Machine-learning estimates, not calculations

| Compound | Symmetry | System | Functional | Result |
|---|---|---|---|---|
| rock-salt MgO | - | substitutional In on the Mg site directly beside F on the O sublattice | surrogate HSE06 | binding energy when E_F lies at mid-gap -0.64 eV |
| zinc-blende InP | F-43m | S on the P sublattice adjacent to C at a site normally held by In | surrogate HSE06 | energy lowering upon pairing, C_In(+1) + S_P(+1) → C_In–S_P(+2) -0.12 eV |
| baddeleyite-type HfO2 | - | iodine replacing an oxygen atom paired with a vacant oxygen site | estimated HSE06 | binding energy for I_O(+1) + v_O(+2) → I_O–v_O(+3) 1.12 eV |
| HfSiO4 | I41/amd | Nb_Si substitutional defect adjacent to an interstitial Ni atom | ML-HSE06 | binding energy for Nb_Si(+1) + Ni_i(+3) → Nb_Si–Ni_i(+4) -1.04 eV |
| monoclinic ZrO2 | - | Cd_Zr-La_Zr pair | surrogate HSE06 | binding energy associated with Cd_Zr(+1) + La_Zr(+1) → Cd_Zr–La_Zr(+2) 0.75 eV |
| diamond cubic Si | - | Se on Si's site next to interstitial Fe | estimated HSE06 | binding energy when E_F lies at the conduction band's bottom 0.57 eV |
| 4H-SiC | P63mc | B_C-Cl_Si pair | ML-estimated HSE06 | fixed-charge binding energy (q = +1) 2.44 eV |
| wurtzite AlN | P63mc | nearest-neighbour pair of a single Li atom replacing Al and Mn on the Al sublattice | ML-predicted HSE06 | energy released by the reaction Li_Al(-2) + Mn_Al(0) → Li_Al–Mn_Al(-2) 0.35 eV |
| sapphire (Al2O3) | - | interstitial Al paired with C on the Al sublattice at nearest-neighbour distance | ML-predicted HSE06 | equilibrium binding energy at the valence band's top -0.09 eV |
| Si2N2O | Cmc21 | nearest-neighbor pair of a vacancy on the N site and Ti in place of one Si atom | ML-predicted HSE06 | binding energy (positive if they attract) (Ti_Si(0) + v_N(+1) → Ti_Si–v_N(+1)) 1.05 eV |
| wurtzite ZnO | P63mc | extra Cu atom between lattice sites directly beside the C-on-O substitution | estimated HSE06 | complex binding energy for total charge 0 1.24 eV |
| β-Ga2O3 | C2/m | complex of Zr substituting for Ga and interstitial Co | surrogate HSE06 | pair binding energy at total charge 0 -0.42 eV |